Learned estimates of DFT results for real and hypothetical materials (not calculations).

ML-HSE06+SOC gives ZnₓCd₁₋ₓSe (x = 0.5625)/Si₁₋ₓGeₓ (x = 0.96875) on a (001) MgS₀.₅Se₀.₅ substrate (remark: this method failed a lab check) a ΔE_v (first layer relative to the second layer) of -1.41 eV.
ML-HSE06+SOC gives In₀.₄₃₇₅Ga₀.₅₆₂₅As₀.₆₈₇₅P₀.₃₁₂₅/Al₀.₈₁₂₅Ga₀.₁₈₇₅As₀.₁₈₇₅P₀.₈₁₂₅ on a (001) GaAs substrate (remark: this method failed a lab check) a ΔE_v (first layer relative to the second layer) of 0.70 eV.
ML-HSE06+SOC gives Al0.5Ga0.5N/Mg0.25Zn0.75O on Cd0.125Zn0.875O(10−10) (remark: this method failed a lab check) a ΔE_v (first layer relative to the second layer) of -0.01 eV.
ML-HSE06+SOC predicts that gallium nitride/AlₓIn₁₋ₓN (x = 0.375) on a (101̄0) AlN substrate (remark: this method failed a lab check) has a ΔE_v (first layer relative to the second layer) of -0.36 eV.
ML-HSE06+SOC gives In₀.₆₈₇₅Al₀.₃₁₂₅As₀.₃₁₂₅P₀.₆₈₇₅/Hg₀.₆₈₇₅Zn₀.₃₁₂₅S₀.₇₅Se₀.₂₅ on a (001) InP substrate (remark: this method failed a lab check) a ΔE_v (first layer relative to the second layer) of 0.21 eV.
ML-HSE06+SOC predicts that In0.25Al0.75Sb/In0.125Al0.4375Ga0.4375Sb on In0.625Al0.375As(001) (remark: this method failed a lab check) has a ΔE_v (first layer relative to the second layer) of -0.11 eV.
ML-HSE06+SOC gives InAs0.5P0.5/Al0.3125Ga0.6875As on InP(001) (remark: this method failed a lab check) a ΔE_v (first layer relative to the second layer) of -0.12 eV.
ML-HSE06+SOC predicts that AlₓGa₁₋ₓSb (x = 0.375)/InₓAl₁₋ₓP (x = 0.5) on a (001) InP substrate (remark: this method failed a lab check) has a ΔE_v (first layer relative to the second layer) of 1.26 eV.
ML-HSE06+SOC gives Zn₀.₇₅Cd₀.₂₅Se₀.₆₈₇₅Te₀.₃₁₂₅/Zn₀.₂₅Mg₀.₇₅Se₀.₇₅Te₀.₂₅ on a (001) Zn₀.₆₂₅Cd₀.₃₇₅Se substrate (remark: this method failed a lab check) a ΔE_v (first layer relative to the second layer) of 0.56 eV.
ML-HSE06+SOC predicts that Zn0.6875Cd0.3125Se/Al0.5625Ga0.4375As on GaAs(001) (remark: this method failed a lab check) has a ΔE_v (first layer relative to the second layer) of -0.54 eV.
ML-HSE06+SOC gives gallium antimonide/In₀.₃₁₂₅Al₀.₆₈₇₅As₀.₅₆₂₅Sb₀.₄₃₇₅ on a (001) In₀.₂₅Al₀.₇₅As substrate (remark: this method failed a lab check) a ΔE_v (first layer relative to the second layer) of 0.73 eV.
ML-HSE06+SOC gives InₓGa₁₋ₓAs (x = 0.4375)/In₀.₆₈₇₅Ga₀.₃₁₂₅As₀.₆₈₇₅P₀.₃₁₂₅ on a (001) Zn₀.₃₇₅Cd₀.₆₂₅Te substrate (remark: this method failed a lab check) a ΔE_v (first layer relative to the second layer) of 0.12 eV.